Surrogate-model predictions

diamond cubic silicon (#227), Ta_Si-Ni_i | ML-estimated HSE06 | Eb (neutral defects, positive = bound) 0.18 eV